# Learned estimates of DFT results for known or invented materials

## Mg4O9Ta2 (No. 165)
ML-r2SCAN results
r2SCAN high-frequency relative permittivity: 3.63

## F2SeSr2 (No. 164)
ML-PBE0 results
low-frequency dielectric constant: 8.8

## Cd2P2Se6 (No. 148)
ML-r²SCAN+rVV10 results
remark: without LO-TO splitting
maximum zone-center phonon frequency (no LO-TO splitting): 473 cm-1

## film of CuZn (110) on HfGeO4 (112) (scheelite type)
ML-r²SCAN+rVV10 results
remark: this method failed a lab check
ideal work of separation: 1.57 J m-2

## Ca2ScMoO6 (P21/c)
ML-HSE06 results
electronic contribution to the dielectric constant: 4.76

## Ca49Nb2C22Se2 (P1)
ML-r2SCAN results
heat of formation: -0.21 eV/atom

## CdPdPbO6 (P312)
ML-r2SCAN results
heat of formation: -0.64 eV/atom

## Ca7InN4 (No. 55)
ML-r2SCAN results
K_0: 58 GPa

## amorphous Hf43Al34Y23 oxynitride with 44% N
ML-r²SCAN+rVV10 results
remark: a learned potential made the glass
formation energy: -2.68 eV/atom

## amorphous As0.33Sb0.11Te0.56
ML-r²SCAN+rVV10 results
remark: a learned potential made the glass
formation energy: 0.09 eV/atom

## Ca2O9Pb5 (No. 123)
ML-r2SCAN results
predicted band gap: 0.62 eV

## Co5MoRh6 (No. 71)
ML-r2SCAN results
heat of formation: -0.03 eV/atom